Surrogate-model predictions

formula & functional & remark & work of separation [J/m²] \\
\hline
Fm-3m Ar (110)/Fm-3m K2Se (111) & ML-predicted r²SCAN+rVV10 & - & 0.07 \\
Fm-3m KCl(100) on I-42d AgGaSe2(101) & ML-predicted r²SCAN+rVV10 & - & 0.24 \\
Pm-3m MgAg (100)/I4/mcm Mo2B (211) & ML-predicted r²SCAN+rVV10 & - & 2.59 \\
Al-terminated AlB2 (0001)–NiAl (110) interface & ML-predicted r²SCAN+rVV10 & this method has passed no lab check, and failed one on pairs that react & 2.87 \\
P4/mbm Mo3B2 (100)/Im-3m Cs (110) & ML-predicted r²SCAN+rVV10 & - & 0.9 \\
I4/mcm Zr2Si (211)/Cmcm YGe (001) & ML-predicted r²SCAN+rVV10 & - & 2.22 \\
C2/m TaAs2 (20-1)/Pm-3m CsPbF3 (100) & ML-predicted r²SCAN+rVV10 & this method failed a lab check: work of separation & 0.46 \\
Fd-3m LaRh2 (100)/Fd-3m YIr2 (110) & ML-predicted r²SCAN+rVV10 & - & 3.58 \\
Pm-3m LiTl (110)/P21/c As2S3 (010) & ML-predicted r²SCAN+rVV10 & this method failed a lab check: work of separation & 0.68 \\
P63/mmc Ti2GaN (0001)/Fm-3m Al (111) & ML-predicted r²SCAN+rVV10 & - & 4.01 \\